All values below are estimates from a machine-learned model of what the named method would give, not calculations or measurements. Some random noise has been added.

If estimated r2SCAN+rVV10 is used for the Re(0001)/Hf-ended orthorhombic perovskite-type SrHfO3(010) interface after the addition of 9.0e14 C atoms per square centimetre (remark: this method failed a lab check: a work of adhesion's change between two substrates), the resulting impurity-modified work of separation is 1.2 J/m2.
For a system consisting of the Ir(001)-on-lithium metasilicate-type Li2SiO3(100) interface carrying 6.0 atoms of N per square nanometre (remark: not checked against measurements), the estimated r2SCAN relaxed separation work (lower of the values for leaving the impurity on the film or on the substrate) is 0.1 J/m2.
Here the relaxed separation work for aluminium diboride-type ScB2(10-11) covered first with H at an areal density of 9.6 nm^-2 and then with In(101) (remark: not checked against measurements) is given by estimated r2SCAN as about 0.2 J/m².
Estimated r2SCAN puts the relaxed interfacial work of separation for AlF3(01-12) (rhombohedral trifluoride structure) coated with W(110), with 8.3e14 Cl atoms per square centimetre at the boundary (remark: not checked against measurements) at 0.1 J/m2.
Estimated r2SCAN relaxed separation work (lower of the values for leaving the impurity on the film or on the substrate) for W(110)/N-ended tungsten carbide-type TaN(10-12) with 12.9 atoms of N per square nanometre between film and substrate (remark: not checked against measurements): 1.4 J/m2.
[estimated r2SCAN] The relaxed separation work for the Sn(100)-on-MnP-type PtSi(111) interface carrying 10.5 atoms of Cl per square nanometre (remark: not checked against measurements) is about 0.1 J/m2.
The estimated r2SCAN+rVV10 data give the work of adhesion (energy per area to part the interface into relaxed surfaces, leaving the impurity where the energy is lower) for Ag(001)/TaSi2(11-21) (C40 structure) with 11.3 H atoms per square nanometre between film and substrate (remark: this method has passed no lab check, and failed one on pairs that react) as about 1.3 J/m2.
